At the ML-hybrid DFT (HSE06) level, monoclinic Ho2OsSb2 in No. 12 (remark: 4f levels left out) shows a predicted band-gap energy of 0.0 eV.

At the ML-hybrid DFT (HSE06) level, tetragonal CsLiCdPo2 in No. 119 shows a predicted band-gap energy of 1.4 eV.

According to ML-HSE06 with spin-orbit coupling, trigonal Ag3CaBi2 in No. 164 has a predicted band-gap energy of 0.0 eV.

At the ML-hybrid DFT (HSE06) level, Li6TlNbO6 in R-3m shows a predicted band-gap energy of 4.0 eV.

According to ML-hybrid DFT (HSE06), tetragonal ordered Al2Ge0.125Si0.875Se in No. 82 has a predicted band-gap energy of 1.7 eV.

At the ML-hybrid DFT (HSE06) level, monoclinic Tl2Cu2PuTe4 in No. 12 shows a predicted band-gap energy of 0.0 eV.

At the ML-hybrid DFT (HSE06) level, monoclinic C4H2O4Pb in No. 14 shows a predicted band-gap energy of 4.3 eV.

At the ML-DD-r2SCANH with spin-orbit coupling level, orthorhombic Mg2TiSn2Se8 in No. 19 shows a predicted band-gap energy of 1.4 eV.

According to ML-hybrid DFT (HSE06), trigonal ScBe2Te2BrF2 in No. 164 has a predicted band-gap energy of 1.9 eV.

According to ML-hybrid DFT (HSE06), rhombohedral Lu6BeI12 in No. 148 has a predicted band-gap energy of 1.1 eV.

According to ML-hybrid DFT (HSE06), monoclinic MgMnP2O7 in No. 5 has a predicted band-gap energy of 5.7 eV.

At the ML-hybrid DFT (HSE06) level, Mg5Te4Se in P3m1 shows a predicted band-gap energy of 2.7 eV.